These calculated values have been blurred a little, so none is exact

crystal	case	theory	binding energy of the 0 complex [eV]
monoclinic ZrO2	complex of La at a Zr site and a vacancy on the O site	approximate HSE06	0.91